Output of a DFT surrogate for real and hypothetical materials (not calculations)

Q: What does ML-HSE06+D3 give for tetragonal Ga2SmSe4 (space group P4/nnc)?
A: The E_f is -1.17 eV atom⁻¹.

Task: estimate the ML-DFT-r2SCAN result for dilute-limit Y incorporation in fcc copper.
Answer: heat of solution with respect to the pure elemental solute 1.07 eV

Task: estimate the ML-DFT-r2SCAN result for a neutral vacant Ag site in orthorhombic VZnAgO4 (space group Pnma) (Ag-rich growth conditions).
Answer: ΔE_f 1.11 eV

Task: estimate the ML-RPBE result for an orthorhombic Bi4FBr3(010) slab (space group Cmc21).
Answer: N adsorption energy (RPBE) 2.06 eV